According to ML-r²SCAN, (Tb,C)Ox-inserted amorphous SiO2/HfO2 (inserted cations: 75% Tb, 25% C) (remark: a learned potential made the glass; this method failed a lab check; the HfO2 is largely crystalline) has a threshold-voltage change (ΔVTH) of -0.401 V. At the ML-r2SCAN+rVV10 level, Ni6Ga7AlO18 (Pbca) shows a B0 of 209 GPa.